These calculated values have been blurred a little, so none is exact.

Evaluating the grain boundary segregation energy per defect for a Σ5(210) grain boundary in Mo with S for its tight atom with approximate r2SCAN (VASP, on a learned potential's structure, cutoff ev: 450, grain ang: 10.5, mesh ang: 32, relaxed ang: 7.5, semicore: True) gives -2.6 eV.
Here the Gibbs energy of GB segregation for Ir alloyed with Co (T = 500 K) is given by approximate r²SCAN as about -0.05 eV.
System: a defect pair of a Si substitutional on B and a Si substitutional on B in c-boron nitride; functional: approximate HSE; association energy (positive means attraction) for neutral pair from neutral constituents: 2.19 eV.
At the approximate r2SCAN+rVV10 level, the work of separation for Pt(111) on LiCl(001) (rock salt structure) (remark: this method failed a lab check: a work of adhesion's change between two substrates) is 0.03 J m-2.
Approximate HSE predicts the association energy (positive means attraction) for neutral pair from neutral constituents for a defect pair of a Sr vacancy defect and interstitial H in antiferrodistortive strontium titanium trioxide (remark: sensitive to the host's soft mode; the perfect host can distort, which the reference lacks; the host may rearrange around v_Sr(0)) to be 3.53 eV.
At the approximate HSE level, the migration barrier for 3D diffusion for diffusion of In-site Sc via In vacancies in zinc blende indium monophosphide (F4̄3m, cubic, 3- charge state) is about 1.56 eV.
The predicted ideal work of separation (unrelaxed) for an As (0001) contact to 1L ZrS₂, using approximate r2SCAN+rVV10, is 0.48 J m-2.
With exchange and correlation described by approximate r2SCAN+rVV10, the work of separation for the tetragonal LaCuOS (001)/orthorhombic Au₂O₃ (110) interface is 2.76 J m-2.
For N on O's site next to N on O's site in ZrSiO4 (I41/amd), the approximate r²SCAN ε(+/0) − Ev is about 1.6 eV.
